Surrogate-model predictions

ML-estimated r2SCAN+rVV10 predicts that an Y3Ge5(010)/MoSi2(101) junction has a work of separation of 2.27 J m⁻².
ML-estimated r2SCAN+rVV10 predicts that an YOF(0001)/Xe(111) junction has a work of separation of 0.17 J m⁻².
ML-estimated r2SCAN+rVV10 gives P42/mnm GeO2(100) on I4/mmm SnF4(001) a work of separation of 0.18 J m⁻².
ML-estimated r2SCAN+rVV10 predicts that a Zr3Te(110)/RhTe(10-10) junction has a work of separation of 3.57 J m⁻².
ML-estimated r2SCAN+rVV10 predicts that a NiSb(10-11)/FeAl3Si2(100) junction has a work of separation of 2.56 J m⁻².
ML-estimated r2SCAN+rVV10 predicts that Fd-3m Bi2Ir2O7(110) on I41/amd TiO2(101) (remark: this method failed a lab check: work of separation) has a work of separation of 1.41 J m⁻².
ML-estimated r2SCAN+rVV10 gives a Pd2Si(10-10)/MgO2H2(0001) junction (remark: this method failed a lab check: work of separation) a work of separation of 0.49 J m⁻².
ML-estimated r2SCAN+rVV10 gives Im-3m Ta(100) on I-4 Ni3P(110) a work of separation of 4.33 J m⁻².
ML-estimated r2SCAN+rVV10 gives the Os(0001)–NaTaO3(120) interface (remark: this method failed a lab check: a work of adhesion's change between two substrates) a work of separation of 1.1 J m⁻².
ML-estimated r2SCAN+rVV10 gives Pm-3m ZrRu(110) on P42/mnm MnF2(110) (remark: this method failed a lab check: work of separation) a work of separation of 1.93 J m⁻².
ML-estimated r2SCAN+rVV10 gives a BaZnOS(010)/Ba3P4(110) junction a work of separation of 0.57 J m⁻².
ML-estimated r2SCAN+rVV10 gives an IrGe4(10-10)/Ti3B4(001) junction a work of separation of 2.95 J m⁻².
ML-estimated r2SCAN+rVV10 gives P-6m2 TaN(10-10) on P21/c MoO2(10-1) a work of separation of 1.51 J m⁻².
ML-estimated r2SCAN+rVV10 gives a Hf5Ge3(0001)/BaCl2(001) junction (remark: this method failed a lab check: work of separation) a work of separation of 0.99 J m⁻².
ML-estimated r2SCAN+rVV10 predicts that a Sc5Ge3(10-10)/ZnCl2(100) junction (remark: this method failed a lab check: work of separation) has a work of separation of 2.28 J m⁻².
ML-estimated r2SCAN+rVV10 gives a Pd(111)/β-Co(100) junction a work of separation of 4.14 J m⁻².
ML-estimated r2SCAN+rVV10 gives Fd-3m SrPd2(100) on I-42d AgGaSe2(101) (remark: this method failed a lab check: work of separation) a work of separation of 1.93 J m⁻².
ML-estimated r2SCAN+rVV10 gives an Al(111)/PdAs2(111) junction a work of separation of 2.24 J m⁻².
ML-estimated r2SCAN+rVV10 predicts that a NiSi2(110)/AlSb(110) junction (remark: this method failed a lab check: work of separation) has a work of separation of 1.08 J m⁻².
ML-estimated r2SCAN+rVV10 predicts that I-4 Cu2ZnSnS4(100) on P21/m ZrS3(001) has a work of separation of 0.17 J m⁻².
ML-estimated r2SCAN+rVV10 predicts that Pm-3m ZrRu(110) on Fm-3m TaC(100) has a work of separation of 3.28 J m⁻².
ML-estimated r2SCAN+rVV10 gives a Cs(100)/Pd3Sn(100) junction a work of separation of 1.45 J m⁻².
ML-estimated r2SCAN+rVV10 predicts that Fm-3m CeO2(111) on I-42m Ag2BaGeS4(100) has a work of separation of 0.59 J m⁻².
ML-estimated r2SCAN+rVV10 gives a CoGe2(111)/Ca(100) junction a work of separation of 2.38 J m⁻².